Machine-learning estimates, not calculations

| Crystal | Space group | Case | Theory | Remark | Result |
|---|---|---|---|---|---|
| 4H-SiC | P63mc | Y substituting for C in the first coordination shell of O occupying one C site | ML-predicted HSE06 | shallow levels aren't counted | +3/+2 thermodynamic level (from VBM) 0.56 eV |
| ZnSe | - | Re substituting Zn and migrating via a Zn vacancy in charge state -2, zinc-blende | estimated r2SCAN | - | energy barrier for diffusion (excluding formation) 1.73 eV |
| LiTaO3 | - | diffusing Sb interstitials carrying total charge -1, rhombohedral | surrogate r2SCAN | - | hopping barrier for long-range diffusion 0.86 eV |
| Si2N2O | Cmc21 | P substituting for Si paired with substitutional Zr on the Si sublattice | surrogate HSE06 | shallow levels aren't counted | transition level above valence band (+1/-1) 4.35 eV |
| beta-Ga2O3 | C2/m | one Na atom in an interstitial position in the first coordination shell of one N atom in place of a host O atom | surrogate HSE06 | - | reaction energy gain for N_O(0) + Na_i(+1) → N_O–Na_i(+1) -0.02 eV |
| α-Al2O3 | - | first-neighbour pair formed by the N interstitial and an interstitial Li atom | surrogate HSE06 | - | binding energy (attraction positive) for Li_i(-1) + N_i(-1) → Li_i–N_i(-2) 0.63 eV |
| ZrO2 | P21/c | Cr_int, q = 0, monoclinic | ML-r2SCAN | - | energy barrier for diffusion (excluding formation) 2.48 eV |
| zinc-blende GaAs | - | Na interstitial directly beside S substituting for As | surrogate HSE06 | - | neutral complex dissociation energy 0.04 eV |